SrCaAs2 (space group P-62m) / ML-r²SCAN+rVV10 / formation energy from the elements -1.29 eV per atom
Sr3VO4(AsO4) (space group R3) / ML-DFT (r2SCAN) / formation energy from the elements -2.78 eV per atom
TlNiInI6 (space group P21/c) / ML-r²SCAN+U+rVV10 / formation energy from the elements -0.51 eV per atom
Ta7Fe2Co2SbO24 (space group C2/c) / ML-r²SCAN+U / formation energy from the elements -2.68 eV per atom